These calculated values have been blurred a little, so none is exact

## monoclinic hafnium(IV) oxide [P2_1/c], nearest-neighbor La(Hf)–Cu(i) pair
approximate HSE06 results
complex binding energy for (La(Hf)–Cu(i))²⁺ from La(Hf)⁰ + Cu(i)²⁺ (> 0 is attractive): 0.8 eV

## corundum (aluminum(III) oxide), nearest-neighbor Mg(Al)–Mg(Al) pair
approximate HSE06 results
complex binding energy for (Mg(Al)–Mg(Al))⁺ from Mg(Al)⁰ + Mg(Al)⁺ (> 0 is attractive): -0.07 eV